Machine-learning estimates, not calculations

When $\mathrm{v_{Si}}$-mediated $\mathrm{Li_{Si}}$ diffusion in silicon (Si) (space group Fd$\bar{3}$m) (diamond-cubic, -2 charge state) is calculated with ML-estimated DFT-HSE06, the migration barrier is 1.71 eV.
When $\mathrm{v_{C}}$-mediated $\mathrm{Zn_{C}}$ diffusion in silicon carbide (SiC) (space group F$\bar{4}$3m) (3C, +2 charge state) is calculated with surrogate DFT-r2SCAN, the migration barrier is 5.32 eV.
We ran surrogate DFT-r2SCAN on $\mathrm{v_{O}}$-mediated $\mathrm{S_{O}}$ diffusion in zirconia (ZrO$_{2}$) (space group P4$_{2}$/nmc) (tetragonal, neutral) and found that its migration barrier is 2.58 eV.
We ran estimated DFT-r2SCAN on $\mathrm{Ge_{i}}$ migration in gallium phosphide (GaP) (space group F$\bar{4}$3m) (zinc-blende, +4 charge state) and found that its migration barrier is 1.85 eV.
When $\mathrm{Re_{i}}$ migration in titanium dioxide (TiO$_{2}$) (space group I4$_{1}$/amd) (anatase, +3 charge state) is calculated with estimated DFT-r2SCAN, the migration barrier is 1.82 eV.
We ran ML-estimated DFT-r2SCAN on C migration by the interstitial mechanism in Ga2O3 (space group C2/m) (β-phase, charge +2) and found that its migration barrier is 1.27 eV.
When Sc migration by the vacancy mechanism in ZnTe (space group F-43m) (zinc-blende, on Zn's site, paired with a vacancy of Zn, charge -1) is calculated with surrogate DFT-HSE06, the migration barrier is 1.36 eV.